Within ML-r2SCAN meta-GGA, BaZnSi2O6 (Cmcm) is found to have a mean electron mass of 0.46 m_e.
Within ML-r²SCAN+rVV10, C10H4I2(100) (P21/c) is found to have an ionization energy of 5.43 eV.
Within ML-r²SCAN+rVV10, 72.8ZnO·13.3In2O3·11.6HfO2·2.3Al2O3 glass (remark: a learned potential made the glass) is found to have a formation energy of -1.96 eV/atom.
Within ML-HSE06 hybrid DFT, interstitial As in InGaAs2 (P-4m2) (remark: further charges may be stable) is found to have a transition level above valence band (+1/0) of 0.63 eV.
amorphous Nb75Al25 oxide was studied in ML-r²SCAN with HSE06's shift (remark: a learned potential made the glass; this method failed a lab check), where its estimated Tauc gap equals 4.26 eV.
amorphous Sb61Au39 oxynitride with 15% N was studied in an ML model of a learned potential, where its density equals 5.17 g/cm³.
N on Se's site in MgCdSe2 (Cm) was studied in ML-r²SCAN+rVV10 with HSE06 band edges (remark: further charges may be stable), where its transition level above valence band (0/-1) equals 0.43 eV.
Within ML-r²SCAN with HSE06's shift, PO1.667N0.556 glass (remark: a learned potential made the glass; this method failed a lab check) is found to have an estimated Tauc gap of 5.93 eV.